Properties predicted by machine learning (not simulated directly):

Q: What does ML-r²SCAN shifted to the HSE06 gap give for Ti₂Ir₂GaSb (P312)?
A: The refractive index at 589 nm (E ⊥ c) is 5.71.

Q: What does ML-r²SCAN with HSE06 band edges give for a W(Ta) center in lithium metatantalate (LiTaO₃) (R3c) (under the most favorable growth conditions for the defect) (remark: further charges may be stable)?
A: The formation energy at the VBM for charge state +1 is -3.37 eV.

Q: What does ML-DFT-r2SCAN give for RbY₃SnS₆ (R3̄m)?
A: The vibrational free energy F_vib at T = 1000 K is -401 meV per atom.

Task: estimate the ML-DFT-r2SCAN result for NiC₃F₁₄ (Pm).
Answer: energy offset between the first and second valence bands 0.003 eV

Task: estimate the ML-DFT-HSE06 result for Ca₈Cd₃HgRu₄O₂₄ (Pmm2).
Answer: normal-incidence reflectivity from ε∞ 0.172

Task: estimate the ML-r²SCAN+U result for CrSb2O4 (P21/c).
Answer: maximum magnetic moment on an individual atom 2.66 μB

Task: estimate the ML-DFT-r2SCAN result for Hf₃Ni₂Pd₂ (C2/m).
Answer: plasma frequency along the direction where it is lowest 2.65 eV

Q: What does ML-DD-RSH-CAM give for a Br(Se) center in InGeSe (R3̄m) (remark: further charges may be stable)?
A: The (+1/0) CTL below the CBM is 0.00 eV.